Crystal	Space group	Case	Functional	Result
NbTa$_3$Li$_4$O$_{12}$	No. 146	at 300 K	ML-r²SCAN	isotope-pure lattice thermal conductivity (LTC) 4.5 W/mK
Lu$_2$SrSe$_4$	No. 5	at 300 K	ML-r2SCAN+rVV10	isotope-pure lattice thermal conductivity (LTC) 2.00 W/mK
HfSr$_3$BaO$_9$	No. 19	-	ML-r²SCAN	r2SCAN-BTE orientationally averaged lattice thermal conductivity at 300 K in the isotopically pure limit 1.76 W/mK
Hg$_5$VLi$_2$Br$_2$O$_7$	No. 152	at 300 K	ML-r2SCAN+rVV10	isotope-pure lattice thermal conductivity (LTC) 0.94 W/mK
OsSnS	Pbca	-	ML-r2SCAN+rVV10	r2SCAN-BTE orientationally averaged lattice thermal conductivity at 300 K in the isotopically pure limit 12.9 W/mK
Nb$_2$O$_5$	No. 59	-	ML-r2SCAN+rVV10	r2SCAN-BTE orientationally averaged lattice thermal conductivity at 300 K in the isotopically pure limit 8.9 W/mK
SnCaS$_3$	No. 62	at 300 K	ML-r²SCAN	isotope-pure lattice thermal conductivity (LTC) 2.51 W/mK
YMnO4	I41/amd	at 300 K	ML-r2SCAN+U	isotope-pure lattice thermal conductivity (LTC) 9.8 W/mK
Ni$_3$BBrO$_8$	No. 166	at 300 K	ML-r2SCAN+U	isotope-pure lattice thermal conductivity (LTC) 11.3 W/mK
Rb2LiBiO3	P213	temperature: 300	ML-r²SCAN	r2SCAN-BTE orientationally averaged lattice thermal conductivity at 300 K in the isotopically pure limit 0.78 W/mK
ErYBa$_2$S$_5$	No. 36	at 300 K	ML-r2SCAN+rVV10	isotope-pure lattice thermal conductivity (LTC) 2.67 W/mK
Sn$_2$Li$_6$SrS$_6$	No. 176	-	ML-r²SCAN	r2SCAN-BTE orientationally averaged lattice thermal conductivity at 300 K in the isotopically pure limit 1.42 W/mK
La$_2$AlNaO$_5$	No. 15	at 300 K	ML-r²SCAN	isotope-pure lattice thermal conductivity (LTC) 2.08 W/mK
PaBaP$_2$S$_8$	No. 135	at 300 K	ML-r2SCAN+rVV10	isotope-pure lattice thermal conductivity (LTC) 1.54 W/mK
AlGa$_3$Cu$_4$Se$_8$	No. 81	temperature: 300	ML-r²SCAN	r2SCAN-BTE orientationally averaged lattice thermal conductivity at 300 K in the isotopically pure limit 6.5 W/mK
Al$_2$BeSe$_4$	No. 31	at 300 K	ML-r2SCAN+rVV10	isotope-pure lattice thermal conductivity (LTC) 13.7 W/mK
S$_2$TiSe$_2$	No. 12	at 300 K	ML-r2SCAN+rVV10	isotope-pure lattice thermal conductivity (LTC) 4.2 W/mK
ZrYSbO$_6$	No. 149	-	ML-r²SCAN	r2SCAN-BTE orientationally averaged lattice thermal conductivity at 300 K in the isotopically pure limit 9.0 W/mK
Sc5O6(BO3)	Cmc21	at 300 K	ML-r²SCAN	isotope-pure lattice thermal conductivity (LTC) 3.8 W/mK
CuNi$_4$Ti$_3$Sc$_2$Te$_4$Sb	No. 44	temperature: 300	ML-r²SCAN	r2SCAN-BTE orientationally averaged lattice thermal conductivity at 300 K in the isotopically pure limit 5.0 W/mK
Rb2CdGeTe4	I-42m	-	ML-r2SCAN+rVV10	r2SCAN-BTE orientationally averaged lattice thermal conductivity at 300 K in the isotopically pure limit 1.00 W/mK
UScCaBaS$_6$	No. 14	-	ML-r²SCAN	r2SCAN-BTE orientationally averaged lattice thermal conductivity at 300 K in the isotopically pure limit 1.49 W/mK
TePb$_9$S$_2$O$_{15}$	No. 2	-	ML-r²SCAN	r2SCAN-BTE orientationally averaged lattice thermal conductivity at 300 K in the isotopically pure limit 0.67 W/mK
CsBaBe2(BO3)2F	P63/m	at 300 K	ML-r²SCAN	isotope-pure lattice thermal conductivity (LTC) 2.18 W/mK
SrMg2F6	Pnma	temperature: 300	ML-r²SCAN	r2SCAN-BTE orientationally averaged lattice thermal conductivity at 300 K in the isotopically pure limit 4.2 W/mK
Cd4InGa7Te16	P1	at 300 K	ML-r²SCAN	isotope-pure lattice thermal conductivity (LTC) 2.19 W/mK
SnTmSbO$_6$	No. 149	-	ML-r²SCAN	r2SCAN-BTE orientationally averaged lattice thermal conductivity at 300 K in the isotopically pure limit 14.3 W/mK
Al$_2$ZnNaN$_3$	No. 12	at 300 K	ML-r²SCAN	isotope-pure lattice thermal conductivity (LTC) 11.2 W/mK
SiAs$_2$	No. 60	at 300 K	ML-r2SCAN+rVV10	isotope-pure lattice thermal conductivity (LTC) 17.5 W/mK
Al$_6$Na$_8$HSi$_6$O$_{26}$F	No. 1	at 300 K	ML-r²SCAN	isotope-pure lattice thermal conductivity (LTC) 3.05 W/mK
ZnTiMgO$_4$	No. 227	at 300 K	ML-r2SCAN+U	isotope-pure lattice thermal conductivity (LTC) 15.8 W/mK
Sc$_8$GdCe$_7$Rb$_{16}$S$_{32}$	No. 10	temperature: 300	ML-r2SCAN+rVV10	r2SCAN-BTE orientationally averaged lattice thermal conductivity at 300 K in the isotopically pure limit 1.74 W/mK